{"formula": "PdSi(011) (MnP structure)/Sr(001) interface", "xc": "ML-r²SCAN+rVV10", "remark": "this method failed a lab check", "work of separation W_sep [J/m²]": 2.1}
{"formula": "Cs7CaBi9O17F26", "sg": "P21, #4", "xc": "ML-r²SCAN+rVV10", "B0 [GPa]": 30}
{"formula": "crystalline Nb3V on top of a-HfO2, with 4.5 interfacial O atoms per nm²", "xc": "ML-r2SCAN", "remark": "a learned potential made the glass", "work of adhesion Wad for rigid separation [J/m²]": 2.9}
{"formula": "GaN covered by a-B0.8Er0.2O1.5", "xc": "ML-r²SCAN with hybrid band edges", "remark": "a learned potential made the glass; this method failed a lab check; 4f levels left out", "conduction-band offset ΔEc (B0.8Er0.2O1.5 relative to GaN) [eV]": 3.8}
{"formula": "VPt3", "sg": "Pmmn", "case": "(010) surface", "xc": "ML-RPBE", "ΔE_Cl (RPBE) [eV]": -1.0}
{"formula": "K3Cr11S18", "sg": "C2/m, #12", "case": "potassium antisite on the sulfur site", "xc": "ML-HSE06", "remark": "further charges may be stable", "(0/1-) level relative to the valence band maximum [eV]": 1.5}
{"formula": "amorphous S48Ga40Ta12 oxynitride with 20% N", "xc": "an ML model of a learned potential", "mass per unit volume [g cm⁻³]": 4.1}
{"formula": "YRh5/diamond(110) contact", "xc": "ML-r²SCAN with HSE06 band edges", "remark": "this method failed a lab check", "n-type Schottky barrier height [eV]": 4.1}
{"formula": "CaSc17B36", "sg": "R-3m, #166", "xc": "ML-r²SCAN, quasi-harmonic to first order", "mean linear thermal expansion coefficient at 300 K from r2SCAN [ppm/K]": 6}
{"formula": "AlInTeS2", "sg": "Cmm2", "xc": "ML-r²SCAN+rVV10", "remark": "without LO-TO splitting", "ω_max(Γ) [cm-1]": 474}
{"formula": "ZnCr2AsPO10", "sg": "P21/c, #14", "xc": "ML-r²SCAN+U", "shear modulus μ [GPa]": 73}
{"formula": "monolayer HfSe2 on Pt(110)", "xc": "ML-r²SCAN+rVV10 with HSE06 band edges", "remark": "this method failed a lab check", "n-type Schottky barrier height [eV]": 0.4}